Estimates for ideal, clean interfaces

CdTe(110) covered by TiW(110) [bcc (110)]
functional: ML-r2SCAN+rVV10
remark: this method failed a lab check: work of separation
work of separation: 2.01 J/m^2

MgAu(111) covered by Mo3Ga(111)
functional: ML-r2SCAN+rVV10
work of separation: 2.96 J/m^2